β-AlIn0.25Ga0.75O3/β-Al1.25In0.25Ga0.5O3 on β-Al1.5In0.5O3(−201) was studied in an ML model of a dielectric-dependent hybrid+SOC (remark: this method failed a lab check), where its ΔEc (β-Al1.25In0.25Ga0.5O3 relative to β-AlIn0.25Ga0.75O3) equals 0.14 eV. the PbTiO3/K0.5Ag0.5Ta0.25Nb0.75O3 heterojunction, coherently strained to (001)-oriented Ba0.5Pb0.5TiO3 was studied in an ML model of a dielectric-dependent hybrid+SOC (remark: this method failed a lab check), where its ΔEc (K0.5Ag0.5Ta0.25Nb0.75O3 relative to PbTiO3) equals -0.35 eV. the LaScO3/La0.5Bi0.5Al0.25Sc0.75O3 heterojunction, coherently strained to (001)-oriented SrTiO3 was studied in an ML model of a dielectric-dependent hybrid+SOC (remark: this method failed a lab check), where its ΔEc (La0.5Bi0.5Al0.25Sc0.75O3 relative to LaScO3) equals -1.73 eV. Within an ML model of a dielectric-dependent hybrid+SOC, the Ca0.5Pb0.5Hf0.5Ti0.5O3/Pb0.5Ba0.5SnO3 heterojunction, coherently strained to (001)-oriented KNb0.75Sb0.25O3 (remark: this method failed a lab check) is found to have a ΔEc (Ba0.5Pb0.5SnO3 relative to Ca0.5Pb0.5Hf0.5Ti0.5O3) of -1.10 eV. Within an ML model of a dielectric-dependent hybrid+SOC, β-Al0.25In0.25Ga1.5O3/β-Al1.5Ga0.5O3 on β-Al0.5In0.25Ga1.25O3(010) (remark: this method failed a lab check) is found to have a ΔEc (β-Al1.5Ga0.5O3 relative to β-Al0.25In0.25Ga1.5O3) of 1.44 eV. Within an ML model of a dielectric-dependent hybrid+SOC, the β-Al0.75In0.5Ga0.75O3/β-In0.5Al1.5O3 heterojunction, coherently strained to (010)-oriented β-Al0.25Ga1.75O3 (remark: this method failed a lab check) is found to have a ΔEc (β-Al1.5In0.5O3 relative to β-Al0.75In0.5Ga0.75O3) of 0.90 eV. Within an ML model of a dielectric-dependent hybrid+SOC, β-Al0.5In0.25Ga1.25O3/β-Al0.5In0.5GaO3 on β-Al0.25Ga1.75O3(010) (remark: this method failed a lab check) is found to have a ΔEc (β-Al0.5In0.5GaO3 relative to β-Al0.5In0.25Ga1.25O3) of -0.36 eV. Within an ML model of a dielectric-dependent hybrid+SOC, the BaTi0.25Hf0.75O3/YInO3 heterojunction, coherently strained to (001)-oriented SrHf0.5Ge0.5O3 (remark: this method failed a lab check) is found to have a ΔEc (YInO3 relative to BaHf0.75Ti0.25O3) of 0.62 eV. the PbZrO3/CaGeO3 heterojunction, coherently strained to (001)-oriented BiAlO3 was studied in an ML model of a dielectric-dependent hybrid+SOC (remark: this method failed a lab check), where its ΔEc (CaGeO3 relative to PbZrO3) equals -0.43 eV. the PbTi0.25Zr0.75O3/LaSc0.25Al0.75O3 heterojunction, coherently strained to (001)-oriented LaAlO3 was studied in an ML model of a dielectric-dependent hybrid+SOC (remark: this method failed a lab check), where its ΔEc (LaAl0.75Sc0.25O3 relative to PbZr0.75Ti0.25O3) equals 1.83 eV. the Pb0.5Ba0.5TiO3/Pb0.5Ba0.5SnO3 heterojunction, coherently strained to (001)-oriented KTaO3 was studied in an ML model of a dielectric-dependent hybrid+SOC (remark: this method failed a lab check), where its ΔEc (Ba0.5Pb0.5SnO3 relative to Ba0.5Pb0.5TiO3) equals -0.08 eV. the Sr0.5Ba0.5TiO3/LaSc0.75Al0.25O3 heterojunction, coherently strained to (001)-oriented Sr0.5Pb0.5Zr0.25Ti0.75O3 was studied in an ML model of a dielectric-dependent hybrid+SOC (remark: this method failed a lab check), where its ΔEc (LaAl0.25Sc0.75O3 relative to Ba0.5Sr0.5TiO3) equals 2.79 eV.